# ML estimates for real and hypothetical materials

Compound & Symmetry & Functional & ω_p [eV] \\
\hline
Y2GaGe2Au12 & C2, no. 5 & ML-r2SCAN & 3.90 \\